Estimated by a model fitted to DFT

1. cubic MgAu(110)/rhombohedral Ni₃C(112̄3): ML-predicted r²SCAN+rVV10 ideal work of separation 2.85 J/m²
2. cubic CoSi₂(110)/tetragonal BAsO₄(100): ML-predicted r²SCAN+rVV10 (remark: this method failed a lab check: work of separation) ideal work of separation 1.09 J/m²
3. orthorhombic V₆Si₅(011)/tetragonal Nb₃B₂(100): ML-predicted r²SCAN+rVV10 ideal work of separation 4.17 J/m²
4. cubic NiAl(111)/orthorhombic ZrSi(001): ML-predicted r²SCAN+rVV10 ideal work of separation 3.67 J/m²
5. R-3m LiPb(11-20) on P63/mmc Mg(0001): ML-predicted r²SCAN+rVV10 ideal work of separation 1 J/m²
6. Be(0001) bonded to Ga₂O₃(010) (β-gallia structure): ML-predicted r²SCAN+rVV10 (remark: this method failed a lab check: a work of adhesion's change between two substrates) ideal work of separation 2.29 J/m²
7. monoclinic Nb₆C₅(110)/fcc Cu(111): ML-predicted r²SCAN+rVV10 ideal work of separation 2.99 J/m²
8. rhombohedral LiPb(112̄0)/TaN(101̄0) [P6̄2m]: ML-predicted r²SCAN+rVV10 ideal work of separation 2.51 J/m²
9. tetragonal NiF₂(100)/layered antiperovskite Na₄OI₂(001): ML-predicted r²SCAN+rVV10 ideal work of separation 0.48 J/m²
10. body-centered tetragonal In(101)/chalcopyrite CuBS₂(110): ML-predicted r²SCAN+rVV10 (remark: this method failed a lab check: work of separation) ideal work of separation 0.45 J/m²
11. delafossite PtCoO₂(0001)/CaCu5-type ThIr₅(0001): ML-predicted r²SCAN+rVV10 ideal work of separation 5.79 J/m²
12. Y(0001) bonded to PdSi(011) (MnP structure): ML-predicted r²SCAN+rVV10 (remark: this method has passed no lab check, and failed one on pairs that react) ideal work of separation 3.35 J/m²
13. tetragonal YSi₂(101)/C15 HfMo₂(100): ML-predicted r²SCAN+rVV10 ideal work of separation 3.97 J/m²
14. Pb(001) bonded to SnO(001) (litharge structure): ML-predicted r²SCAN+rVV10 (remark: this method failed a lab check: a work of adhesion's change between two substrates) ideal work of separation 0.32 J/m²
15. hexagonal Sr₃GaN₃(0001)/cubic CdF₂(111): ML-predicted r²SCAN+rVV10 ideal work of separation 1.5 J/m²
16. Pbcn W2C(010) on Fm-3m Rh(111): ML-predicted r²SCAN+rVV10 ideal work of separation 5.43 J/m²